ML-r²SCANh gives AgTaN2 in I-42d a heat of formation of -0.55 eV/atom.
ML-r²SCAN predicts that a neutral N vacancy in ErZrN2 in P63/mmc (N-rich) has a defect formation enthalpy ΔHf of 4.09 eV.
ML-r²SCAN gives K4NaLiAl2Se3O3 in P6mm an effective mass of a hole (m*h) of 2.64 mₑ.
ML-HSE06 gives Y_Ce in triclinic cerium niobate (CeNbO4) in P-1 (remark: further charges may be stable) a (+/0) donor level above the valence band of 1.46 eV.